Estimated by a model fitted to DFT

Compound & Symmetry & Case & Functional & Remark & Result \\
\hline
3C-SiC & - & Cl in place of one C atom paired with N replacing a C atom & ML-predicted HSE06 & shallow levels aren't counted & transition level above valence band (+1/0) 2.09 eV \\
monoclinic HfO2 & - & Mn replacing a Hf atom paired with a Si_Hf substitution & estimated HSE06 & shallow levels aren't counted & E(0/-1) − E_VBM 1.84 eV \\
2H-MoS2 & - & one Br atom in place of a host S atom adjacent to an extra Cu atom between lattice sites & ML-HSE06 & shallow levels aren't counted & +2/+1 level, VBM-referenced 0.75 eV \\
bixbyite In2O3 & Ia-3 & vacancy of O next to interstitial Li & ML-HSE06 & shallow levels aren't counted & ε(+3/+2) − E_V 2.25 eV \\